ScCsSe₂ in C2/m, no. 12, at 300 K by ML-r²SCAN => lattice thermal conductivity in 100 nm grains 1.52 W/(m K)
SrScAgO2Se in Cmcm, at 300 K by ML-r2SCAN+rVV10 => lattice thermal conductivity in 100 nm grains 2.13 W/(m K)
SnSi64 in P-43m, at 300 K by ML-r²SCAN => lattice thermal conductivity in 100 nm grains 7.2 W/(m K)
Y2GeO5 in Pnma, at 300 K by ML-r²SCAN => lattice thermal conductivity in 100 nm grains 4.8 W/(m K)
TbSbPtO6 in P-31c, at 300 K by ML-r2SCAN+U => lattice thermal conductivity in 100 nm grains 7.7 W/(m K)
SnCrTeO₆ in P4₂nm, no. 102, at 300 K by ML-r2SCAN+U => lattice thermal conductivity in 100 nm grains 13.7 W/(m K)
Zr₂SeO₅ in Pnma, no. 62, at 300 K by ML-r2SCAN+U => lattice thermal conductivity in 100 nm grains 3.33 W/(m K)
ZnAs₂ in Pna2₁, no. 33, at 300 K by ML-r²SCAN => lattice thermal conductivity in 100 nm grains 3.93 W/(m K)
Y₇AlO₁₂ in C2/c, no. 15, at 300 K by ML-r²SCAN => lattice thermal conductivity in 100 nm grains 3.82 W/(m K)
Ga₂In₄CaAs₂O₁₃ in Pbcm, no. 57, at 300 K by ML-r²SCAN => lattice thermal conductivity in 100 nm grains 1.87 W/(m K)
SnCs₂F₄ in I4/mmm, no. 139, at 300 K by ML-r²SCAN => lattice thermal conductivity in 100 nm grains 0.84 W/(m K)
ZrCeS₆ in Pm, no. 6, at 300 K by ML-r2SCAN+rVV10 => lattice thermal conductivity in 100 nm grains 3.28 W/(m K)